About these data: all values are estimated by a machine-learned model of the named method and are neither calculated nor measured. Some random noise has been added.

The value we adopt for the estimated r2SCAN relaxed work of separation of Cd(0001) on polar orthorhombic hafnia-type HfO2(110) with Mn at 1/4 monolayer coverage between them (remark: not checked against measurements) is about 1.0 J/m2.
The entry for a layer of Sb(0001) on a substrate of PdCoO2(01-12) (delafossite structure) with 8.3e14 atoms/cm² of B sandwiched between them (remark: not checked against measurements) records the estimated r2SCAN work of adhesion (energy per area to part the interface into relaxed surfaces, leaving the impurity where the energy is lower) as 0.1 J/m2.
For an extra Zr atom between lattice sites at the Si(001) face beneath a layer of amorphous Y2O3 (remark: an idealized interface; a learned potential made the glass), the dopant segregation energy (positive if the dopant prefers the semiconductor interior to every interface site) expected from estimated r2SCAN is about -1.92 eV.
For a vacancy with four N on neighbouring lattice sites in germanium with one B atom in an interstitial position attached (remark: all defects neutral), estimated HSE06 gives the stepwise interstitial binding energy as about 3.7 eV.
Density functional theory with estimated r2SCAN puts the interface segregation energy (referenced to the dopant inside the semiconductor, negative if the best interface site attracts it) for a substitutional Be atom at the interface between ZrZn and Ge(110) (remark: an idealized interface) at -1.34 eV.
Question: For the C interstitial next to an interstitial Sc atom in Si3N4 (P63/m), what is the neutral-pair binding energy (positive when the pair is more stable than its separate neutral parts) in estimated HSE06? Answer: 3.3 eV.
For As on the Ge sublattice where Gd3Si5 (AlB2 type with ordered vacancies) meets Ge(001) (remark: an idealized interface), estimated r2SCAN gives the best-site segregation energy (interface minus semiconductor interior) as -1.9 eV.
Evaluating the binding energy for the V_In defect directly beside S substituting for As in InGaAs2 (P-4m2) (remark: all defects neutral) with estimated HSE06 gives about 1.1 eV.
What does estimated HSE06 give for the full dissociation energy (cost of separating the cluster into a vacancy and individual dopants, all neutral) of the dopant-decorated vacancy Sn2InV in Si? 3.4 eV.
For the RuAl(110)/WB(112) (α-MoB structure) interface with 7.8 F atoms per square nanometre (remark: not checked against measurements), we find the estimated r2SCAN interfacial work of separation to be 0.3 J/m².
